Estimated by a model fitted to DFT

## rhombohedral Ti₈C₅(011̄2)/tetragonal AgGaSe₂(101)
estimated r²SCAN+rVV10 results
remark: this method failed a lab check: work of separation
work of interfacial separation: 2.09 J m⁻²

## cubic Li(100)/tetragonal Nb₃Si₂(100)
estimated r²SCAN+rVV10 results
work of interfacial separation: 2.28 J m⁻²